Output of a DFT surrogate for known or invented materials (not first-principles results):

| formula | symmetry | method | Im ε_inter at ħω = 1.5 eV |
|---|---|---|---|
| BiAg3Cu3La | Amm2, orthorhombic | ML-r2SCAN | 28 |